Output of a DFT surrogate for known or invented materials (not simulated directly)

Calculations on amorphous In0.69Ga0.13Nb0.11Zn0.07Ox with ML-r2SCAN+rVV10 (remark: a learned potential made the glass) yield a gravimetric density of 6.40 g/cm³. With ML-r²SCAN, we obtain for amorphous N0.71Ni0.26Ti0.03 (remark: a learned potential made the glass) a gravimetric density of 4.49 g/cm³. With ML-r2SCAN+rVV10, we obtain for amorphous Ge0.56Se0.25Y0.19 (remark: a learned potential made the glass) a gravimetric density of 5.18 g/cm³. Calculations on amorphous Zr0.57Ba0.43Ox with ML-r2SCAN+rVV10 (remark: a learned potential made the glass) yield a gravimetric density of 5.29 g/cm³. With ML-r2SCAN+rVV10, we obtain for amorphous Ta0.48K0.27Te0.21Hf0.04Ox (remark: a learned potential made the glass) a gravimetric density of 6.18 g/cm³. With ML-r2SCAN+rVV10, we obtain for amorphous As0.58Te0.23Si0.19 (remark: a learned potential made the glass) a gravimetric density of 4.55 g/cm³. Calculations on amorphous Zr75Al14Si11 oxynitride with 55% N with ML-r2SCAN+rVV10 (remark: a learned potential made the glass) yield a gravimetric density of 5.10 g/cm³. Calculations on amorphous Co0.44Cr0.37B0.15Si0.04 with ML-r²SCAN (remark: a learned potential made the glass) yield a gravimetric density of 7.37 g/cm³. Calculations on amorphous Si0.51Fe0.27B0.22 with ML-r²SCAN (remark: a learned potential made the glass) yield a gravimetric density of 4.90 g/cm³. Calculations on amorphous Ti0.61B0.39Ox with ML-r2SCAN+rVV10 (remark: a learned potential made the glass) yield a gravimetric density of 3.21 g/cm³. Calculations on amorphous Co0.66Fe0.18Ta0.16 with ML-r²SCAN (remark: a learned potential made the glass) yield a gravimetric density of 10.65 g/cm³. Calculations on amorphous Ta0.62Pb0.29Al0.09Ox with ML-r2SCAN+rVV10 (remark: a learned potential made the glass) yield a gravimetric density of 7.59 g/cm³. With ML-r²SCAN, we obtain for amorphous W0.78Ir0.17Zr0.05 (remark: a learned potential made the glass) a gravimetric density of 16.65 g/cm³. With ML-r2SCAN+rVV10, we obtain for amorphous Ti0.84W0.08Pb0.08Ox (remark: a learned potential made the glass) a gravimetric density of 4.73 g/cm³. Calculations on amorphous W54B24Co12Hf10 with ML-r²SCAN (remark: a learned potential made the glass) yield a gravimetric density of 15.58 g/cm³. Calculations on amorphous tin-selenium (40 at.% Sn and 60 at.% Se) with ML-r2SCAN+rVV10 (remark: a learned potential made the glass) yield a gravimetric density of 5.30 g/cm³. With ML-r2SCAN+rVV10, we obtain for amorphous Si0.85Al0.08Ge0.07Ox (remark: a learned potential made the glass) a gravimetric density of 2.34 g/cm³. With ML-r2SCAN+rVV10, we obtain for amorphous Se0.73Si0.18Te0.09 (remark: a learned potential made the glass) a gravimetric density of 3.92 g/cm³. With ML-r2SCAN+rVV10, we obtain for amorphous Al0.54Ta0.46Ox (remark: a learned potential made the glass) a gravimetric density of 5.82 g/cm³. With ML-r2SCAN+rVV10, we obtain for amorphous Ta50Hf37Ni13 oxide (remark: a learned potential made the glass) a gravimetric density of 8.26 g/cm³. Calculations on amorphous Se0.51Mg0.34Te0.15 with ML-r2SCAN+rVV10 (remark: a learned potential made the glass) yield a gravimetric density of 4.27 g/cm³. With ML-r2SCAN+rVV10, we obtain for amorphous Zn40In31Mg29 oxide (remark: a learned potential made the glass) a gravimetric density of 5.42 g/cm³. With ML-r2SCAN+rVV10, we obtain for amorphous Hf0.52Ta0.41Al0.07Ox (remark: a learned potential made the glass) a gravimetric density of 8.41 g/cm³. Calculations on amorphous Co56B16Nb28 with ML-r²SCAN (remark: a learned potential made the glass) yield a gravimetric density of 8.50 g/cm³.